Values estimated by a neural network for possibly hypothetical materials (not calculations).

| Compound | Space group | System | Theory | Remark | Result |
|---|---|---|---|---|---|
| β-Al0.25In0.25Ga1.5O3–β-AlGa0.75In0.25O3 heterointerface, coherently strained to (−201)-oriented β-Al0.25Ga1.75O3 | - | - | an ML model of a dielectric-dependent hybrid+SOC | this method failed a lab check | ΔEc (β-AlIn0.25Ga0.75O3 relative to β-Al0.25In0.25Ga1.5O3) 0.5 eV |
| ScNbO4 | Cmc21 | - | ML-HSE06 | - | predicted band gap 4.6 eV |
| La3Cd2Cu5Ni9Ag2 | Pmm2 | - | ML-r2SCAN | - | ΔEf -0.2 eV per atom |
| non-crystalline La–Si–Ga–O (16.3 at.% La, 14.8 at.% Si, 5.9 at.% Ga and 63 at.% O) | - | - | ML-r2SCAN | a learned potential made the glass | predicted energy gap including band tails 4.4 eV |
| BaBCu2O4 | Cmmm | - | ML-HSE06 | - | ΔEf -1.8 eV per atom |
| Nd2O2S(01-11)/CsF(110) | - | - | ML-r2SCAN+rVV10 with HSE06 band edges | 4f levels left out | ΔEv (Nd2O2S relative to CsF) 3.2 eV |
| CoP2 | P2_1/c | point defect S(P) | ML-HSE06 | further charges may be stable | E(+1/0) - E_VBM 0.7 eV |
| GdNiAl4Ge2 | R-3m | - | ML-r2SCAN | - | electron-phonon resistivity at 300 K 18 uOhm cm |
| Zn2Ge3O8 | P4_332 | Zn(i) migration, ion charge: 2, path: the easiest | ML-r2SCAN on a learned potential's paths | - | migration energy ΔEm 1.2 eV |
| Mg8Cd8Te9Se4S3 | P2_1/c | - | ML-HSE06 | - | predicted band gap 2.1 eV |
| amorphous SiO2–HfO2 dielectric stack incorporating a layer of Na–Ge–O with cation fractions of 75% Na and 25% Ge | - | - | ML-r2SCAN | a learned potential made the glass; this method failed a lab check; the HfO2 is largely crystalline | gate threshold voltage shift -1.22 V |
| body-centered cubic Pd | - | dilute Rh dopant | ML-r2SCAN | - | heat of solution with respect to the pure elemental solute 0.3 eV |